{"compound": "Pd2TiMgHo2S8", "space_group": "P21/c", "method": "ML-r²SCAN", "total infrared intensity [km/mol]": 6867}
{"compound": "Au3In3Tb2Se2S7", "space_group": "P31c", "method": "ML-r²SCAN", "total infrared intensity [km/mol]": 4582}
{"compound": "Al2Ag2TeO3", "space_group": "C2", "method": "ML-r²SCAN+rVV10 and r²SCAN", "total infrared intensity [km/mol]": 4719}
{"compound": "Sn4La3CaS12", "space_group": "Cm", "method": "ML-PBEsol+U", "total infrared intensity [km/mol]": 9364}
{"compound": "Cs2K3Rb4I9", "space_group": "Pnma", "method": "ML-r²SCAN+rVV10 and r²SCAN", "total infrared intensity [km/mol]": 771}
{"compound": "Cu3ZnLi3K3Cl2O6", "space_group": "Cm", "method": "ML-r²SCAN and HSE06", "total infrared intensity [km/mol]": 6018}
{"compound": "MnSbVSe4", "space_group": "Cm", "method": "ML-r²SCAN+U and PBEsol+U", "total infrared intensity [km/mol]": 2092}
{"compound": "PbSbS4", "space_group": "P-1", "method": "ML-r²SCAN+rVV10 and r²SCAN", "total infrared intensity [km/mol]": 2442}
{"compound": "IrSr2SbO6", "space_group": "Fm-3m", "method": "ML-r²SCAN+U and HSE06", "total infrared intensity [km/mol]": 8406}
{"compound": "SrCaGa4O8", "space_group": "P21/c", "method": "ML-r²SCAN", "total infrared intensity [km/mol]": 7428}
{"compound": "Mg4P6ON12", "space_group": "I-43m", "method": "ML-r²SCAN", "total infrared intensity [km/mol]": 27021}
{"compound": "MgHgS2", "space_group": "Cm", "method": "ML-r²SCAN+rVV10 and r²SCAN", "total infrared intensity [km/mol]": 1355}
{"compound": "LaScWO6", "space_group": "P312", "method": "ML-r²SCAN", "total infrared intensity [km/mol]": 12113}
{"compound": "Mg5BaO6", "space_group": "Pm", "method": "ML-r²SCAN", "total infrared intensity [km/mol]": 7288}
{"compound": "MnZn2Sb2P6O24", "space_group": "R-3", "method": "ML-r²SCAN+U and HSE06", "total infrared intensity [km/mol]": 27163}
{"compound": "Y2(CS3)3", "space_group": "I213", "method": "ML-r²SCAN", "total infrared intensity [km/mol]": 6866}
{"compound": "Zr2RbSb3O12", "space_group": "R-3c", "method": "ML-r²SCAN", "total infrared intensity [km/mol]": 18156}
{"compound": "YK3Si2O7", "space_group": "P63/mcm", "method": "ML-r²SCAN and HSE06", "total infrared intensity [km/mol]": 8676}
{"compound": "HfCaTeO6", "space_group": "P-31c", "method": "ML-r²SCAN", "total infrared intensity [km/mol]": 6543}
{"compound": "AuSr2As", "space_group": "Fm-3m", "method": "ML-r²SCAN+rVV10 and r²SCAN", "total infrared intensity [km/mol]": 1375}
{"compound": "Ru2Ir4Mg10Pr5O36", "space_group": "C2/m", "method": "ML-PBEsol+U", "total infrared intensity [km/mol]": 34929}
{"compound": "PbZn26S27", "space_group": "F-43m", "method": "ML-r²SCAN", "total infrared intensity [km/mol]": 7941}
{"compound": "AlInAg2OS3", "space_group": "P1", "method": "ML-r²SCAN", "total infrared intensity [km/mol]": 3750}
{"compound": "WY6O12", "space_group": "R-3", "method": "ML-r²SCAN+U and HSE06", "total infrared intensity [km/mol]": 20148}
{"compound": "AuBe2Ba5I13", "space_group": "Pna21", "method": "ML-r²SCAN+rVV10 and r²SCAN", "total infrared intensity [km/mol]": 2564}
{"compound": "AlCa3As3", "space_group": "Pnma", "method": "ML-r²SCAN", "total infrared intensity [km/mol]": 2761}
{"compound": "V2CrTlO7", "space_group": "P2/c", "method": "ML-r²SCAN+U and HSE06", "total infrared intensity [km/mol]": 10727}
{"compound": "Zn2Ra2Sb2O", "space_group": "P63/mmc", "method": "ML-r²SCAN+rVV10 and r²SCAN", "total infrared intensity [km/mol]": 2960}
{"compound": "CuPdC4N4", "space_group": "Cmcm", "method": "ML-r²SCAN+rVV10 and HSE06", "total infrared intensity [km/mol]": 2304}
{"compound": "SrLi2S2", "space_group": "Cmce", "method": "ML-r²SCAN", "total infrared intensity [km/mol]": 1902}
{"compound": "ZnSe4S3", "space_group": "Fd-3m", "method": "ML-r²SCAN+rVV10 and r²SCAN", "total infrared intensity [km/mol]": 1670}
{"compound": "GaNbO4", "space_group": "Pnc2", "method": "ML-r²SCAN", "total infrared intensity [km/mol]": 7682}